Surrogate-model predictions for possibly hypothetical materials (not simulated directly):

With ML-HSE06, we obtain for the (11-1) surface of FeZr2O2(AsO4)2 (P21/c) (from the bulk band edges) an ionization energy of 6.55 eV.

With ML-r²SCAN, we obtain for Gd3CrS6 (Pnnm) (at a temperature of 300 K) an isotopically pure lattice thermal conductivity of 2.74 W/m-K.

Calculations on amorphous Ge57Zr43 oxide with ML-r²SCAN (remark: a learned potential made the glass) yield a zero-frequency dielectric constant of 12.3.

With ML-r²SCAN with HSE06's shift, we obtain for amorphous Ge3As21Te76 (remark: a learned potential made the glass; this method failed a lab check) an estimated band gap energy by the Tauc method of 0.62 eV.

With ML-r²SCAN+rVV10, we obtain for BaYAgS3 (Cmcm) a formation energy of -1.94 eV/atom.

With ML-r²SCAN+rVV10, we obtain for TiGeTe3 (2L) (remark: this method failed a lab check) a separation energy per unit area of 0.318 J/m².

Calculations on HfTaP2 (Imm2) with ML-r²SCAN yield a Drude plasma frequency of 3.34 eV.

Calculations on Zr2Ta6Ti6FeMo9 (P-3) with ML-r²SCAN yield a formation energy of -0.08 eV/atom.

With ML-r²SCAN, we obtain for a Ca2HoPCl2O6(114) slab (I41/amd) an E_surf of 0.76 J/m².

Calculations on TaGa6Ni2Ir2Rh5 (P4/mmm) with ML-r²SCAN yield a B0 of 228 GPa.

Calculations on Ca6Zr2Sn2TeO17 (Fm-3m) with ML-r²SCAN yield a total (electronic + ionic) dielectric constant of 21.2.

Calculations on a Mg4Ni3Al5O16(1-12) slab (P-1) with ML-r²SCAN yield an ionization energy of 5.77 eV.

With ML-r²SCAN, we obtain for an ordered Hf0.25Ti0.75Pb2O6(010) slab (Cm) (from the bulk band edges) an ionization energy of 7.31 eV.

Calculations on Sr3Pr2Np2Sn2Te8O7 (P-1) with ML-r²SCAN yield a formation energy of -2.16 eV/atom.

Calculations on potassium scandium tungstate (P-1) with ML-r²SCAN yield a total (electronic + ionic) dielectric constant of 12.1.

With ML-r²SCAN, quasi-harmonic to first order, we obtain for Sc3Pt (Pnma) a r2SCAN-calculated average linear thermal expansivity at T = 300 K of 10.8 ×10⁻⁶ K⁻¹.

Calculations on an amorphous SiO2/HfO2 gate stack with 75% Lu–25% C oxide dipole layer with ML-r²SCAN (remark: a learned potential made the glass; this method failed a lab check; the HfO2 is largely crystalline) yield a gate threshold voltage shift of -0.279 V.

With ML-r²SCAN, we obtain for Hf2TiPd4P4 (Pm) a Drude plasma frequency of 0.98 eV.

With ML-r²SCAN+rVV10, we obtain for Cr(110) on PtSi(011) (MnP structure) (remark: this method failed a lab check) an interface separation energy of 3.48 J/m².

With ML-HSE06, we obtain for ordered Cs0.5Na0.5Ge (P21/c) a shear modulus of elasticity of 8.0 GPa.

Calculations on a native K interstitial (K_i) in ordered K0.8Li0.2NbO3 (Pm) (at the chemical potential limit most favorable to the defect) with ML-r²SCAN with HSE06 band edges (remark: further charges may be stable) yield a formation energy with the Fermi level at midgap of 2.01 eV.

With ML-r²SCAN+rVV10 with HSE06 band edges, we obtain for Re(10-10)/1L InSe (remark: this method failed a lab check) an n-type Schottky barrier height of 1.05 eV.

Calculations on Ta5NbIr4Pt2Al4Sb2 (C2) with ML-HSE06 yield an estimated band gap of 1.11 eV.

Calculations on C20H32F9In3As4 (P1) with ML-r²SCAN+rVV10 yield an average electron effective mass of 2.71 m_0.

With ML-r²SCAN, we obtain for the Ni_In–In_Ni double antisite in YNiIn (P-62m) (charge: 0) a site-exchange energy for two neighboring atoms of 1.23 eV.

With ML-r²SCAN, we obtain for InCrO3 (R3c) a r2SCAN-calculated ε_inf of 5.20.

Calculations on Sm7ScMo6O30 (R-3) with ML-r²SCAN+U yield a shear modulus of elasticity of 62 GPa.

Calculations on the junction between K0.5Ag0.5Ta0.75Nb0.25O3 and NaTa0.5Sb0.5O3, (001) orientation, at the in-plane lattice constant of LaSc0.75In0.25O3 with an ML model of a dielectric-dependent hybrid with spin–orbit coupling (remark: this method failed a lab check) yield a CBM of NaTa0.5Sb0.5O3 relative to K0.5Ag0.5Ta0.75Nb0.25O3 of 0.70 eV.

With ML-HSE06, we obtain for amorphous Ga6Sb29Te18Se47 (remark: a learned potential made the glass) an estimated electronic gap not counting tail states of 1.56 eV.

Calculations on Ca4CoSi8Pd3Rh4 (I-4m2) with ML-r²SCAN yield a B0 of 123 GPa.

Calculations on Ba3VPt2O9 (P63/mmc) with ML-r²SCAN (remark: without LO-TO splitting) yield a highest Γ-point phonon frequency of 746 cm^-1.

Calculations on amorphous Si43Ti30Sr27 oxynitride with 32% N with ML-r²SCAN (remark: a learned potential made the glass) yield a per-atom formation energy of -2.48 eV/atom.